Surrogate-model predictions

- 4H-SiC (P63mc), P on Si's site next to Sb on C's site: ML-estimated DFT-HSE06 E_bind for n-type limit, E_F = E_c (isolated defects minus complex) 0.73 eV
- tungstenite (tungsten disulfide) (P6_3/mmc, no. 194), sodium–vacancy defect pair (Na_{i}–Vac_{W}): surrogate DFT-HSE06 E_bind for Vac_{W}³⁻ + Na_{i}⁺ ⇌ (Vac_{W}–Na_{i})²⁻ (isolated defects minus complex) 2.01 eV